Estimated by a model fitted to DFT

- C2/m Ni3Sn4(100) on P42/n Nb3Si(100): ML-r2SCAN+rVV10 work of separation 3.7 J/m²
- monoclinic Pt₃Si(111̄)/hexagonal TaSi₂(0001): ML-r2SCAN+rVV10 work of separation 3.95 J/m²
- Cmcm VB(010) on Pm-3m LaMg(100): ML-r2SCAN+rVV10 work of separation 2.81 J/m²
- hexagonal Hf(0001)/cubic CoAl(110): ML-r2SCAN+rVV10 work of separation 4.39 J/m²
- orthorhombic BaPbO₃(121)/cubic ZrO₂(110): ML-r2SCAN+rVV10 work of separation 2 J/m²
- cubic V₃Sn(100)/fcc Pd(110): ML-r2SCAN+rVV10 work of separation 4.5 J/m²
- Fm-3m Ag(100) on Pm-3n Mo3Si(111): ML-r2SCAN+rVV10 work of separation 2.59 J/m²
- rhombohedral RbLuSe₂(0001)/orthorhombic Ba₂ZnSb₂(011): ML-r2SCAN+rVV10 work of separation 0.22 J/m²
- P4/mmm MnPt(001) on I-42d CdSnAs2(100): ML-r2SCAN+rVV10 (remark: this method failed a lab check: work of separation) work of separation 2.13 J/m²
- Pm-3m Sr3SnO(100) on P63/mmc Ta2AlC(0001): ML-r2SCAN+rVV10 work of separation 2.17 J/m²
- hexagonal TaSi₂(101̄0)/anti-ThCr2Si2-type Gd₂BiO₂(001): ML-r2SCAN+rVV10 work of separation 2.9 J/m²
- P4/mmm TiAl(110) on Pnnm PtO2(100): ML-r2SCAN+rVV10 (remark: this method failed a lab check: work of separation) work of separation 5.41 J/m²
- cubic TaC(100)/tetragonal Mn₂Au(001): ML-r2SCAN+rVV10 work of separation 3.92 J/m²
- TiN(001) on TiSi2(010) (C49 structure): ML-r2SCAN+rVV10 (remark: this method has passed no lab check, and failed one on pairs that react) work of separation 2 J/m²
- hexagonal Nb₄AlC₃(0001)/orthorhombic AuSn₄(001): ML-r2SCAN+rVV10 work of separation 3.02 J/m²
- CrB-type NiB(010)/cubic KCl(110): ML-r2SCAN+rVV10 (remark: this method failed a lab check: work of separation) work of separation 0.35 J/m²